These notes report only estimates from a machine-learned model of what the named methods would give, not calculations or measurements. Some random noise has been added.

Entry for sulfur on the Se sublattice directly beside the phosphorus-on-Se substitution in 1L-WSe2: ML-estimated HSE06 neutral complex binding energy = 0.6 eV.
Using ML-estimated r2SCAN, we find that the segregation energy (minimum dopant energy over interface sites minus its energy within the semiconductor) for FeB4 on SiGe(001) with hydrogen at an interstitial site at the interface (remark: an idealized interface) is -1.1 eV.
Going by ML-estimated r2SCAN, the relaxed film-substrate work of separation for Ag(001)/Ti-terminated Ti2SC(0001) with 9.4 atoms/nm² of magnesium between film and substrate (remark: not checked against measurements) should be 1.92 J/m^2.
[ML-estimated HSE06] The pairing energy (neutral defects, > 0 is attractive) for the Na–P complex (Na_i–P_S) in 2H-tungsten disulfide (P63/mmc) is 1.6 eV.
The table lists the ML-estimated HSE06 complex binding energy for neutral pair from neutral constituents (positive if bound) for a nearest-neighbor O_Ge–Mg_Ge pair in Ge (germanium) as 3.1 eV.
We report the ML-estimated r2SCAN+rVV10 work of separation (relaxed separated slabs minus the joined interface, per unit area, with the impurity on its preferred side) for the Cr(110)/TiSi-terminated Ti5Si3(10-11) boundary decorated with 13.9 atoms of nitrogen per square nanometre (remark: this method has passed no lab check, and failed one on pairs that react) as 2.98 J/m^2.
Note that the ML-estimated HSE06 complex binding energy for neutral defects (positive = bound) for Re on Ge's site next to interstitial Ti in diamond-cubic Ge (Fd-3m) is 2.2 eV.
ML-estimated r2SCAN predicts the dopant segregation energy (positive if the dopant prefers the semiconductor interior to every interface site) for TaNi2 on Si(111) with zinc on a host lattice site at the interface (remark: an idealized interface) to be about -2.0 eV.
The value we adopt for the ML-estimated HSE06 pair binding energy (neutral pair from neutral constituents, energy released on pairing) of the (Al_B + S_As) complex in zinc-blende BAs is 1.32 eV.
ML-estimated r2SCAN predicts the dopant segregation energy for substitutional arsenic on the Si site at the interface that SiGe(001) forms with a-Al0.9Mg0.1O1.45 (remark: an idealized interface; a learned potential made the glass) to be -0.7 eV.
For a system consisting of the vacancy-dopant cluster Ga3TeV in Si (remark: all defects neutral), the ML-estimated HSE06 overall binding energy is about 6.51 eV.
The minimum segregation energy (interface minus semiconductor interior, at the most favourable site) that ML-estimated r2SCAN assigns to a substitutional indium atom at the buried interface of ScGe-covered SiGe(001) (remark: an idealized interface) is about -1.1 eV.
The attachment energy (one extra neutral interstitial joining a neutral cluster, positive if bound) obtained with ML-estimated HSE06 for the complex formed when a single silver interstitial joins a cluster of four P substituted next to a vacancy in diamond-cubic Ge (Fd-3m) is about 3.3 eV.
Question: For WSi-terminated W5Si3(110) coated with NiAl(110), with nitrogen at a coverage of 3/4 ML at the boundary (remark: not checked against measurements), what is the relaxed work of separation in ML-estimated r2SCAN? Answer: 1.4 J/m^2.
For a system consisting of the silver interstitial at the buried interface of ScAl3-covered Si(110) (remark: an idealized interface), the ML-estimated r2SCAN segregation energy (final minus initial energy as the dopant leaves the semiconductor interior for the best interface site) is -1.9 eV.
The ML-estimated HSE06 result for the binding energy (positive if they attract) (between neutral defects) of the rhenium-ruthenium pair (Re_{Ge}–Ruᵢ) in germanium is about 1.90 eV.
If ML-estimated HSE06 is used for a dopant-vacancy complex of composition In3GaV in α-germanium, the resulting total binding energy (fully separated minus clustered, neutral charge states throughout) is 4.2 eV.
The short answer is that the ML-estimated HSE06 binding energy (positive if they attract) (between neutral defects) for a nearest-neighbor C_As–Ni_B pair in cubic boron arsenide is 1.1 eV.
